According to ML-r²SCAN, the (001) surface of Ir2P2O7 (P-1) (from the bulk band edges) has an ionization potential (IP) of 6.31 eV. At the ML-r²SCAN level, a (1 0 -1)-oriented surface of monoclinic SiTe3Tl2 (#14) shows an ionization potential (IP) of 4.65 eV. According to ML-r2SCAN+U, a (10-11)-oriented surface of trigonal CaCd2F6 (#162) has an ionization potential (IP) of 8.39 eV. According to ML-r²SCAN, orthorhombic O11P2W2 (#62) has an E_form of -2.28 eV/atom. According to ML-r2SCAN, quasi-harmonic to first order, orthorhombic Cu5La12Sn (#71) has a r2SCAN-calculated average linear thermal expansivity at T = 300 K of 12.6 ppm/K. At the ML-r²SCAN level, a neutral yttrium vacancy (V_{Y}) in hexagonal Mo3Y5 (#193) (Y-rich growth conditions) shows an E_f of 2.11 eV. At the ML-r²SCAN level, Ga and Mo on each other's sites in MoGa3 (P42/mnm) (charge: 0) shows a formation energy of a pair of neighbouring anti-site defects of 3.00 eV. At the ML-r²SCAN level, NaPaN2 (I-42d) shows an E_form of -1.35 eV/atom. According to ML-r²SCAN, orthorhombic Gd2InMgNi4 (#51) has a shear modulus of elasticity of 38.0 GPa. According to ML-r2SCAN+rVV10, melt-quenched amorphous Ge–Te–Se (11 at.% Ge, 35 at.% Te and 54 at.% Se) (remark: a learned potential made the glass) has a mass density (ρ) of 4.84 g/cm3. At the ML-r2SCAN+rVV10 level, amorphous In63Sn24Zn9Hf4 oxide (remark: a learned potential made the glass) shows a Young's modulus E of 113 GPa. According to ML-r²SCAN, melt-quenched amorphous Zn0.62Mg0.25Ge0.13Ox (remark: a learned potential made the glass) has a static relative permittivity of 11.2. At the ML-r²SCAN level, Sr3Pd2Zn9 (Immm) shows a bare plasma frequency ωpl of 4.23 eV. At the ML-HSE06 level, triclinic C15H24N2O4 (#1) shows an estimated energy gap of 5.42 eV. At the ML-r²SCAN level, a (1 1 0)-oriented surface of cubic AlIr (#198) (from the bulk band edges) shows an ionization potential (IP) of 4.91 eV. According to ML-r2SCAN+U+rVV10, Na2Mg2NpVCl12 (C2/m) has an effective hole mass of 22.5 m_0.